Predictions of a model fitted to DFT for real and hypothetical materials (not simulated directly).

We ran ML-HSE06 hybrid DFT on Ba23NiGe4O32 in Cmmm, #65 and found that its maximum magnetic moment on an individual atom is 1.64 μ_B.